Output of a DFT surrogate (not calculations):

[ML-r2SCAN, against HSE06's band edges] SrZnOTe (space group P63mc), Tl on Zn's site: energy separation between the deepest defect level and the nearest band edge = 1.14 eV
[ML-r2SCAN+rVV10, against HSE06's band edges] As2Se3 (space group P21/c), C on Se's site: energy separation between the deepest defect level and the nearest band edge = 0.79 eV
[ML-r2SCAN+rVV10, against HSE06's band edges] tetragonal LiAg2PSe4 (space group I-4), Sn at the Li position: energy separation between the deepest defect level and the nearest band edge = 0.73 eV
[ML-r2SCAN+rVV10, against HSE06's band edges] tetragonal silver gallium telluride (AgGaTe2) (space group I-42d), P at the Te position: energy separation between the deepest defect level and the nearest band edge = 0.197 eV